Output of a DFT surrogate for materials that may not exist (not calculations).

The neutral N vacancy in NaZr2N3 (space group C2/m, #12) (N-rich) was studied in ML-DFT-r2SCAN, where its formation energy equals 3.44 eV. A neutral Mo vacancy in MoSn3 (space group I4/mmm) (Mo-rich) was studied in ML-DFT-r2SCAN, where its formation energy equals 0.66 eV. The neutral Sc vacancy in Y2ScPt (space group Pnma, #62) (Sc-rich) was studied in ML-DFT-r2SCAN, where its formation energy equals 2.03 eV. The neutral In vacancy in Ba3Ni4In4 (space group I-43m, #217) (In-rich) was studied in ML-DFT-r2SCAN, where its formation energy equals 1.86 eV. A neutral Ba vacancy in BaCdGeTe4 (space group Ama2) (Ba-rich) was studied in ML-r2SCAN+rVV10, where its formation energy equals 6.15 eV. Within ML-DFT-PBEsol, a neutral Ge vacancy in Ba3Au3Ge2 (space group Cmcm) (Ge-rich) is found to have a formation energy of 1.33 eV. Within ML-DFT-r2SCAN, the neutral S vacancy in YCuTeS (space group P2_1/c, #14) (S-rich) is found to have a formation energy of 3.94 eV. The neutral N vacancy in B3N2 (space group C2/m, #12) (N-rich) was studied in ML-DFT-r2SCAN, where its formation energy equals 6.09 eV. Within ML-r2SCAN+rVV10, the neutral Se vacancy in MgBi2Se3 (space group R3m, #160) (Se-rich) is found to have a formation energy of 1.99 eV. The neutral Mn vacancy in SrMn7Zn12 (space group Im-3, #204) (Mn-rich) was studied in ML-r2SCAN+U, where its formation energy equals 0.85 eV. Within ML-DFT-r2SCAN, a neutral Se vacancy in Cu2HgGeSeS3 (space group Cm) (Se-rich) is found to have a formation energy of 1.60 eV. The neutral Sr vacancy in Sr4S3 (space group I-43m, #217) (Sr-rich) was studied in ML-r2SCAN+rVV10, where its formation energy equals 0.88 eV.